According to ML-r2SCAN with HSE06 band edges, a Ti_La center in KNaLaNbO5 (P4/nmm, #129) (remark: further charges may be stable) has a (-/0) acceptor level above the valence band of 4.86 eV.
According to ML-DFT-r2SCAN, the (103) surface of Sc2CrGaC (P4/mmm) has a surface energy σ of 1.88 J/m^2.
According to ML-r2SCAN+rVV10, ZrC(100)/1L Bi2Te3 has an unrelaxed work of adhesion of 0.51 J/m^2.
At the ML-DFT-r2SCAN level, MnBiZn2(110) surface (Immm, #71) shows an electron work function of 4.25 eV.